Task: estimate the ML-r²SCAN+rVV10 result for Si2Ge3Te4O3(01-1) surface (P-1, no. 2).
Answer: ionization energy 5.13 eV

Task: estimate the ML-r²SCAN result for NaBe2BO4(103) surface (I-42m, no. 121).
Answer: ionization energy 5.54 eV

Task: estimate the ML-r²SCAN+rVV10 result for the (10-2) surface of K2LaCeS4 (P2/m).
Answer: ionization energy 2.50 eV

Task: estimate the ML-r²SCAN result for the (011) surface of potassium trithionate (K2S3O6) (Pnma, no. 62).
Answer: ionization energy 5.68 eV

Task: estimate the ML-r²SCAN+rVV10 result for C16H11BrO(010) surface (Pc, no. 7).
Answer: ionization energy 5.05 eV

Q: What does ML-r²SCAN give for the (001) surface of Ti2Be4Se3S7 (Pm)?
A: The ionization energy is 5.78 eV.

Task: estimate the ML-r²SCAN result for the (001) surface of Mg2Ga2O5 (P21/c).
Answer: ionization energy 6.91 eV

Task: estimate the ML-r²SCAN result for the (101) surface of GeVO4 (C2221).
Answer: ionization energy 5.92 eV

Q: What does ML-r²SCAN+rVV10 give for SbAsO4(01-1) surface (P-1, no. 2)?
A: The ionization energy is 6.56 eV.

Q: What does ML-r²SCAN+rVV10 give for the (110) surface of Zn2AsCl (Pna21)?
A: The ionization energy is 5.65 eV.

Task: estimate the ML-r²SCAN+rVV10 result for the (100) surface of C2H5Li2NO6S (Pna21).
Answer: ionization energy 6.37 eV

Task: estimate the ML-r²SCAN result for Tl9InZr3O12(001) surface (P2_1, no. 4).
Answer: ionization energy 4.90 eV